Approximate values from a learned model (not first-principles results):

Calculations on Pu<sub>4</sub>Si<sub>2</sub>TeMoO<sub>17</sub> in P6<sub>3</sub>/mmc, #194 with ML-r2SCAN+U shifted to the HSE06 gap yield a birefringence value (Δn) at λ = 589 nm of 0.105.

With ML-r2SCAN shifted to the HSE06 gap + spin-orbit coupling, we obtain for Bi<sub>2</sub>AgTe<sub>3</sub>F in P2<sub>1</sub>/m, #11 a birefringence value (Δn) at λ = 589 nm of 0.88.

With ML-r2SCAN shifted to the HSE06 gap, we obtain for Ti<sub>2</sub>LaBrO<sub>6</sub> in C2/c, #15 a birefringence value (Δn) at λ = 589 nm of 0.177.

With ML-r2SCAN+rVV10 shifted to the HSE06 gap, we obtain for SnMoSe5 in P1 a birefringence value (Δn) at λ = 589 nm of 0.83.

Calculations on KH<sub>3</sub>As<sub>4</sub>O<sub>12</sub> in P1, #1 with ML-r2SCAN shifted to the HSE06 gap yield a birefringence value (Δn) at λ = 589 nm of 0.041.

With ML-r2SCAN shifted to the HSE06 gap, we obtain for BeMg<sub>4</sub>Si<sub>10</sub>O<sub>25</sub> in Ccc2, #37 a birefringence value (Δn) at λ = 589 nm of 0.0055.

With ML-r2SCAN shifted to the HSE06 gap, we obtain for AgNaCsPS<sub>4</sub> in I-4, #82 a birefringence value (Δn) at λ = 589 nm of 0.086.

Calculations on InZn<sub>2</sub>NS<sub>2</sub> in Imm2, #44 with ML-r2SCAN+rVV10 shifted to the HSE06 gap yield a birefringence value (Δn) at λ = 589 nm of 0.063.

Calculations on SrCa<sub>3</sub>Sb<sub>2</sub>O<sub>9</sub> in P-1, #2 with ML-r2SCAN shifted to the HSE06 gap yield a birefringence value (Δn) at λ = 589 nm of 0.0166.

With ML-r2SCAN shifted to the HSE06 gap, we obtain for Ag2F5 in P-1 a birefringence value (Δn) at λ = 589 nm of 1.86.

With ML-r2SCAN shifted to the HSE06 gap, we obtain for GdRb<sub>2</sub>GeSF<sub>7</sub> in P2<sub>1</sub>, #4 a birefringence value (Δn) at λ = 589 nm of 0.066.

Calculations on Rb2CaMnBr6 in R-3 with ML-r2SCAN+U+rVV10 shifted to the HSE06 gap yield a birefringence value (Δn) at λ = 589 nm of 0.0106.

With ML-r2SCAN+rVV10 shifted to the HSE06 gap, we obtain for C11H11NO3S2 in P-1 a birefringence value (Δn) at λ = 589 nm of 0.67.

Calculations on TiC<sub>3</sub>O<sub>8</sub> in P3<sub>2</sub>21, #154 with ML-r2SCAN shifted to the HSE06 gap yield a birefringence value (Δn) at λ = 589 nm of 0.099.

Calculations on the potassium zinc plutonium selenide KZnPuSe<sub>3</sub> in Cmcm, #63 with ML-r2SCAN+rVV10 shifted to the HSE06 gap yield a birefringence value (Δn) at λ = 589 nm of 0.35.

Calculations on the cesium rubidium strontium chloride CsRb<sub>2</sub>SrCl<sub>5</sub> in Immm, #71 with ML-r2SCAN+rVV10 shifted to the HSE06 gap yield a birefringence value (Δn) at λ = 589 nm of 0.0119.

Calculations on the cesium potassium tin chloride CsKSnCl<sub>4</sub> in P2<sub>1</sub>/m, #11 with ML-r2SCAN+rVV10 shifted to the HSE06 gap yield a birefringence value (Δn) at λ = 589 nm of 0.081.

Calculations on Ca<sub>4</sub>K<sub>6</sub>I<sub>2</sub>Br<sub>7</sub>F<sub>5</sub> in P4mm, #99 with ML-r2SCAN shifted to the HSE06 gap + spin-orbit coupling yield a birefringence value (Δn) at λ = 589 nm of 0.027.

Calculations on the strontium zinc bromide Sr<sub>3</sub>ZnBr<sub>8</sub> in R-3m, #166 with ML-r2SCAN+rVV10 shifted to the HSE06 gap yield a birefringence value (Δn) at λ = 589 nm of 0.036.

With ML-r2SCAN shifted to the HSE06 gap, we obtain for the potassium rubidium fluoride KRbF<sub>5</sub> in P4<sub>2</sub>/mnm, #136 a birefringence value (Δn) at λ = 589 nm of 0.50.

With ML-r2SCAN+U shifted to the HSE06 gap, we obtain for the zinc yttrium iron oxide ZnYFe<sub>4</sub>O<sub>7</sub> in P2<sub>1</sub>, #4 a birefringence value (Δn) at λ = 589 nm of 0.151.

With ML-r2SCAN+U shifted to the HSE06 gap, we obtain for the barium chromium fluoride Ba<sub>2</sub>CrF<sub>6</sub> in P4<sub>2</sub>/mnm, #136 a birefringence value (Δn) at λ = 589 nm of 0.0102.

Calculations on C6Tl7NO3 in P21/m with ML-r2SCAN+rVV10 shifted to the HSE06 gap yield a birefringence value (Δn) at λ = 589 nm of 0.36.

With ML-r2SCAN+rVV10 shifted to the HSE06 gap, we obtain for K2BeGeTe4 in I-42m a birefringence value (Δn) at λ = 589 nm of 0.52.

Calculations on OsTl<sub>2</sub>MnBr<sub>8</sub>Cl<sub>2</sub> in C2/m, #12 with ML-r2SCAN+rVV10 shifted to the HSE06 gap yield a birefringence value (Δn) at λ = 589 nm of 0.58.

With ML-r2SCAN shifted to the HSE06 gap, we obtain for rhombohedral K2Ti(IO3)6 in R-3, no. 148 a birefringence value (Δn) at λ = 589 nm of 0.051.

With ML-r2SCAN shifted to the HSE06 gap, we obtain for the cesium potassium osmium oxide CsKOsO<sub>3</sub> in Cmcm, #63 a birefringence value (Δn) at λ = 589 nm of 0.27.

With an ML model of an independent-particle absorption spectrum (r2SCAN+rVV10, shifted to HSE06's gap), we obtain for the barium tantalum oxide BaTa<sub>2</sub>O<sub>4</sub> in Pmmn, #59 a birefringence value (Δn) at λ = 589 nm of 1.32.

With ML-r2SCAN+rVV10 shifted to the HSE06 gap, we obtain for Ba3Sc3V4Se17 in P1 a birefringence value (Δn) at λ = 589 nm of 0.49.

Calculations on C12H9ClBr2O2Ru in P-1 with ML-r2SCAN+rVV10 shifted to the HSE06 gap yield a birefringence value (Δn) at λ = 589 nm of 0.189.

Calculations on CrRbGeF<sub>6</sub> in Cmcm, #63 with ML-r2SCAN+U shifted to the HSE06 gap yield a birefringence value (Δn) at λ = 589 nm of 0.060.

Calculations on the lanthanum vanadium selenide LaVSe<sub>4</sub> in P-1, #2 with ML-r2SCAN+rVV10 shifted to the HSE06 gap yield a birefringence value (Δn) at λ = 589 nm of 0.56.